Output of a DFT surrogate for real and hypothetical materials (not calculations).

With ML-r²SCAN, we obtain for a PdGa contact to Ga2AsP(110) an interface energy of 1.04 J/m².
With ML-r²SCAN+rVV10, we obtain for C28H28CoS2O12 in P-1 an electron effective mass of 8.9 m_e.
Calculations on Si covered by a-Lu0.7Si0.3O1.65 with ML-r²SCAN with hybrid band edges (remark: a learned potential made the glass; this method failed a lab check) yield an electron barrier of 1.99 eV.
With ML-HSE06, we obtain for CdFe2Te4 in Pc, No. 7 a predicted band gap of 1.30 eV.
Calculations on amorphous Si89Al11 oxynitride with 29% N with ML-r²SCAN (remark: a learned potential made the glass) yield a formation energy of -2.29 eV/atom.
Calculations on the RuAl(110)–Al-terminated 312 MAX-structured Ti3AlC2(0001) interface with ML-r²SCAN+rVV10 (remark: this method failed a lab check) yield a work of separation of 3.97 J/m².
With ML-r²SCAN, we obtain for Cu7PtGe8 in P1 a bulk modulus of 109 GPa.
Calculations on the interchange of one Ge atom and one La atom in La9Cu4Ge12B8Pt6Au6 in Cm, No. 8 (charge: 0) with ML-r²SCAN yield an energy to exchange two nearby atoms of 3.40 eV.
Calculations on BaAu2Al2 in P4/nmm with ML-r²SCAN yield a resistivity at 300 K of 43.2 μΩ cm.
With ML-RPBE, we obtain for the (0001) surface of Mg16Al13 in R3m an adsorption energy of H by RPBE of 0.00 eV.
With ML-r²SCAN+rVV10 with HSE06 band edges, we obtain for cubic Mg2Si(110) on cubic Ca2Ta2O7(110) a valence offset (film less substrate) of 2.99 eV.
With ML-r²SCAN, we obtain for the (013) surface of MgPtSn in Pnma a work function of 4.09 eV.